| Compound | Symmetry | Case | Method | Remark | Result |
|---|---|---|---|---|---|
| Bi4B9Se9N3O6 | P2_1/c, #14 | - | ML-r²SCAN, quasi-harmonic to first order | - | mean linear thermal expansion coefficient at 300 K from r2SCAN 8.5 ppm/K |
| Ibam SiSe2(010) on Pnma BaCO3(001) | - | - | ML-r²SCAN+rVV10 with HSE06 band edges | - | barrier height for holes going from SiSe2 to BaCO3 -0.45 eV |
| V(110) on Pd2Si(11−21) | - | - | ML-r²SCAN+rVV10 | this method failed a lab check | ideal work of separation (W_sep) 4.17 J/m² |
| Cu2CdSiTeSe3 | Cm | - | ML-r²SCAN+rVV10 | - | predicted band-gap energy 0.70 eV |
| Ti2FeGa2 | I41/amd | - | ML-r²SCAN | - | plasma frequency 1.32 eV |
| interface of In0.375Al0.625P with In0.5Al0.1875Ga0.3125P, (001) orientation, at the in-plane lattice constant of In0.3125Al0.6875P | - | - | ML-HSE06 + spin-orbit coupling | this method failed a lab check | barrier height for electrons going from In0.375Al0.625P to In0.5Al0.1875Ga0.3125P 0.24 eV |
| Al2O3 (aluminum(III) oxide) | R-3c, #167 | vanadium at the Al position | ML-r²SCAN with HSE06 band edges | further charges may be stable | (0/-1) charge transition level above the VBM 5.33 eV |
| AcB3O6 | Cmmm | - | ML-r²SCAN | - | predicted band-gap energy 5.60 eV |
| Mg2BeCd4HgS8 | Pc, #7 | interstitial Mg, in the growth that favours it most | ML-r²SCAN+rVV10 with HSE06 band edges | further charges may be stable | defect formation energy E^f for a mid-gap Fermi level 1.70 eV |
| Sr5Si3 on AlSb(001) | - | - | ML-r²SCAN with HSE06 band edges | this method failed a lab check | n-type barrier height 0.78 eV |
| NiSi/diamond(111) contact | - | - | ML-r²SCAN | - | energy per unit interface area 3.30 J/m² |
| interface between Hf0.5Y0.5O1.5N0.17 and GaN | - | - | ML-r²SCAN with hybrid band edges | a learned potential made the glass; this method failed a lab check | conduction band offset (Hf0.5Y0.5O1.5N0.17 relative to GaN) 1.53 eV |
| (10-10)-oriented LaNiZr surface | P-62m, #189 | - | ML-r²SCAN | - | WF 2.65 eV |
| interface between Ge0.5Nb0.5O1.93N0.21 and Si | - | - | ML-r²SCAN with hybrid band edges | a learned potential made the glass; this method failed a lab check | conduction band offset (Ge0.5Nb0.5O1.93N0.21 relative to Si) 0.49 eV |
| Mg3Sr gate on HfO2 | - | - | ML-r²SCAN | a learned potential made the glass | work per unit area to separate the interface without relaxation 2.09 J/m² |
| a-AlYLaOxNy (Al:Y:La = 77:17:6, O:N = 76:24) | - | - | ML-r²SCAN with HSE06's shift | a learned potential made the glass; this method failed a lab check | predicted Tauc bandgap Eg 4.70 eV |
| Al2MnO5 | P4332 | - | ML-r²SCAN | - | predicted band-gap energy 2.47 eV |
| Nb(100)/Te(10-10) interface | - | - | ML-r²SCAN+rVV10 with HSE06 band edges | this method failed a lab check | n-type barrier height 0.41 eV |
| (210)-oriented PdSi3C4 surface | Pmn2_1, #31 | - | ML-r²SCAN+rVV10 | - | surface energy σ 2.20 J/m² |
| a-Zn0.52In0.37Sn0.11O1.295 | - | - | ML-r²SCAN+rVV10 | a learned potential made the glass | Young's modulus E 105 GPa |
| film of Sr3GeO(100) on BaNiO3(11-20) | - | - | ML-r²SCAN+rVV10 | this method failed a lab check | separation work 1.63 J/m² |
| Na3MoO3F3 | R3, #146 | - | ML-r²SCAN | - | static k value 6.15 |
| amorphous Hf55Al40Mo3Ti2 oxide | - | - | ML-r²SCAN+rVV10 | a learned potential made the glass | Young's modulus E 150 GPa |
| (001)-oriented Gd6Al4Ni5O20 surface | P-1, #2 | - | ML-r²SCAN+U+rVV10 | - | E_vac − E_VBM 5.44 eV |
| MgY4Si3O13 | P6_3, #173 | - | ML-r²SCAN | - | directionally averaged lattice thermal conductivity κl at 300 K for a monoisotopic composition (Peierls–Boltzmann equation, r2SCAN) 1.67 W/m·K |
| Ac7MgZn19Cd28Pd2 | R-3m | - | ML-r²SCAN | - | predicted band-gap energy 0.00 eV |
| a-La0.71Zr0.29O1.645 | - | - | ML-r²SCAN+rVV10 | a learned potential made the glass | energy of formation -3.71 eV atom⁻¹ |
| (110)-oriented Zn4P6N12S surface | I-43m, #217 | from the bulk band edges | ML-r²SCAN | - | E_vac − E_VBM 7.36 eV |
| interface of K0.5Ag0.5Ta0.75Nb0.25O3 with KNbO3, (001) orientation, at the in-plane lattice constant of PbTiO3 | - | - | an ML model of a dielectric-dependent hybrid + spin-orbit coupling | this method failed a lab check | barrier height for electrons going from K0.5Ag0.5Ta0.75Nb0.25O3 to KNbO3 -0.54 eV |
| Sr3GaGe3 | C2/m | - | ML-r²SCAN+rVV10 | - | modulus of rigidity 31.0 GPa |
| a-H21Mg53N26 (density 2.243 g/cm³) | - | - | ML-r²SCAN | a learned potential made the glass | static relative permittivity εr 11.1 |
| BaSb2F12 (barium hexafluoroantimonate) | P-1, #2 | Cl at the F position | ML-r²SCAN+rVV10 with HSE06 band edges | further charges may be stable | (+1/0) charge transition level above the VBM 1.99 eV |